Rough figures, taken from calculations and perturbed at random

Calculations on Ga_{i} migration in rhombohedral lanthanum aluminate (3+ charge state) with approximate HSE06 yield an energy barrier for migration along [1 2 -1] of 0.69 eV. Calculations on the (Li_{Mg} + Li_{Mg}) complex in magnesium oxide (space group Fm-3m, No. 225) with approximate HSE06 yield a binding energy of the complex (Li_{Mg}′ + Li_{Mg}× ⇌ (Li_{Mg}-Li_{Mg})′, positive if bound) of 0.01 eV.